Within ML-r2SCAN, RbHB2P2O9 [P21/c] is found to have a bulk modulus B of 40.1 GPa. Within ML-r2SCAN+rVV10, CoIn2S4 [I-42m] is found to have a bulk modulus B of 40.5 GPa. Within ML-r2SCAN+rVV10, Gd3SbO [Cmcm] is found to have a bulk modulus B of 82 GPa. Al3Se4 [P3m1] was studied in ML-PBEsol, where its bulk modulus B equals 29.9 GPa. Al2Zn7 [R-3m] was studied in ML-r2SCAN, where its bulk modulus B equals 88 GPa. CaRuPtGe2 [I-4m2] was studied in ML-r2SCAN, where its bulk modulus B equals 120 GPa. Lu3GaO6 [P1] was studied in ML-r2SCAN, where its bulk modulus B equals 168 GPa. Within ML-r2SCAN+rVV10, strontium thioaluminate (SrAl2S4) [Cccm] is found to have a bulk modulus B of 42.2 GPa. Na2LaYO6 [P2/c] was studied in ML-r2SCAN, where its bulk modulus B equals 81 GPa. CeMnGeO [P4/nmm] was studied in ML-r2SCAN, where its bulk modulus B equals 74 GPa. Within ML-r2SCAN+U, Rb2Ni(SO4)2·6H2O [P21/c] is found to have a bulk modulus B of 26.7 GPa. AgScSe2 [R-3m] was studied in ML-r2SCAN+rVV10, where its bulk modulus B equals 68 GPa.